Machine-learning estimates, not calculations

We ran ML-predicted r²SCAN+rVV10 on a film of MgAu (110) on SrHg (110) and found that its work of interfacial separation is 1.49 J/m².

When a film of MgB₂ (0001) on NbAs (101) is calculated with ML-predicted r²SCAN+rVV10, the work of interfacial separation is 3.59 J/m².

We ran ML-predicted r²SCAN+rVV10 on a film of Zr₃AlN (021) on β-Co (110) and found that its work of interfacial separation is 4.28 J/m².

We ran ML-predicted r²SCAN+rVV10 on a film of Sm (0001) on BaNbO₃ (111) and found that its work of interfacial separation is 2.73 J/m².